Learned estimates of DFT results for real and hypothetical materials

With ML-r2SCAN+rVV10, we obtain for Mg (0001) on an α-MoB-type MoB (110) substrate (remark: this method failed a lab check) a work of separation of 2.4 J/m². Calculations on Sb (0001) on an ilmenite-type MgTiO3 (10−14) substrate with ML-r2SCAN+rVV10 (remark: this method failed a lab check) yield a work of separation of 0.3 J/m². With ML-r2SCAN+rVV10, we obtain for Ru (0001) on a ζ-Fe2N-type W2C (111) substrate (remark: this method failed a lab check) a work of separation of 4.4 J/m². Calculations on Nb (110) on a Si-terminated X1 oxyorthosilicate-type La2SiO5 (010) substrate with ML-r2SCAN+rVV10 (remark: this method failed a lab check) yield a work of separation of 1.4 J/m². Calculations on Pd (001) on a B-terminated aluminium diboride-type HfB2 (0001) substrate with ML-r2SCAN+rVV10 (remark: this method failed a lab check) yield a work of separation of 4.8 J/m². Calculations on Ni(001) on CaZrO3(001) (orthorhombic perovskite structure) with ML-r2SCAN+rVV10 (remark: this method failed a lab check) yield a work of separation of 1.7 J/m². Calculations on W (110) on a TaN-terminated ε-Fe2N-type Ta2N (10−11) substrate with ML-r2SCAN+rVV10 (remark: this method failed a lab check) yield a work of separation of 3.9 J/m². Calculations on Zn (0001) on an orthorhombic perovskite-type SrHfO3 (001) substrate with ML-r2SCAN+rVV10 (remark: this method failed a lab check) yield a work of separation of 0.8 J/m². Calculations on Ni (111) on a K-terminated cubic perovskite-type KMgF3 (001) substrate with ML-r2SCAN+rVV10 (remark: this method failed a lab check) yield a work of separation of 0.3 J/m². Calculations on Sr (001) on a rhombohedral trifluoride-type AlF3 (10−10) substrate with ML-r2SCAN+rVV10 (remark: this method failed a lab check) yield a work of separation of 1.0 J/m². Calculations on Pb(001) on Ta2O5(111) (B-type pentoxide structure) with ML-r2SCAN+rVV10 (remark: this method failed a lab check) yield a work of separation of 0.4 J/m². Calculations on Au(111) on Ti-ended CaTiO3(010) (orthorhombic perovskite structure) with ML-r2SCAN+rVV10 (remark: this method failed a lab check) yield a work of separation of 0.8 J/m². Calculations on Mo (110) on a ThH2-type Pt2Si (101) substrate with ML-r2SCAN+rVV10 (remark: this method failed a lab check) yield a work of separation of 3.8 J/m². Calculations on Fe (110) on a Si-terminated A15-type V3Si (111) substrate with ML-r2SCAN+rVV10 (remark: this method failed a lab check) yield a work of separation of 4.2 J/m². Calculations on Ir (111) on a zircon-type HfSiO4 (100) substrate with ML-r2SCAN+rVV10 (remark: this method failed a lab check) yield a work of separation of 1.0 J/m². With ML-r2SCAN+rVV10, we obtain for Ru (0001) on a ζ-Fe2N-type V2C (111) substrate (remark: this method failed a lab check) a work of separation of 4.5 J/m². Calculations on CuAu (101) on a molybdenum disilicide-type WSi2 (101) substrate with ML-r2SCAN+rVV10 (remark: this method failed a lab check) yield a work of separation of 2.8 J/m². With ML-r2SCAN+rVV10, we obtain for Ti (0001) on a rhombohedral MoB2-type MoB2 (01−12) substrate (remark: this method failed a lab check) a work of separation of 5.2 J/m². With ML-r2SCAN+rVV10, we obtain for Cu (001) on an aluminium diboride-type YB2 (10−11) substrate (remark: this method failed a lab check) a work of separation of 2.8 J/m². With ML-r2SCAN+rVV10, we obtain for Ta (110) on a fluorite-type CoSi2 (111) substrate (remark: this method failed a lab check) a work of separation of 4.5 J/m². With ML-r2SCAN+rVV10, we obtain for Ag(111) on TaSi2(11−21) (C40 structure) (remark: this method failed a lab check) a work of separation of 2.2 J/m². With ML-r2SCAN+rVV10, we obtain for TiN (001) on a spinel-type MgGa2O4 (001) substrate (remark: this method failed a lab check) a work of separation of 1.3 J/m². With ML-r2SCAN+rVV10, we obtain for Sr (111) on an α-MoB-type MoB (110) substrate (remark: this method failed a lab check) a work of separation of 2.1 J/m². Calculations on Zn(0001) on Sn-ended SrSnO3(010) (orthorhombic perovskite structure) with ML-r2SCAN+rVV10 (remark: this method failed a lab check) yield a work of separation of 1.1 J/m².